Estimated by a model fitted to DFT

crystal	space group	system	method	remark	result
beta-gallium(III) oxide	No. 12	substitutional Na on the Ga site next to substitutional Y on the Ga site (Na(Ga)–Y(Ga))	ML-estimated HSE06 hybrid DFT	shallow levels aren't counted	transition level ε(-/2-) measured from the VBM 1.44 eV
rutile SnO2	P42/mnm	F on O's site next to interstitial Cr	surrogate HSE06 hybrid DFT	shallow levels aren't counted	transition level ε(4+/3+) measured from the VBM 1.13 eV
monoclinic zirconium dioxide	-	substitutional La on the Zr site next to a native O interstitial (La(Zr)–O(i))	ML-predicted HSE06 hybrid DFT	shallow levels aren't counted	transition level ε(-/3-) measured from the VBM 2.65 eV
silicon-I	-	Al substitutional next to a Pd substitutional (Al(Si)–Pd(Si))	ML-estimated HSE06 hybrid DFT	shallow levels aren't counted	transition level ε(0/-) measured from the VBM 0.69 eV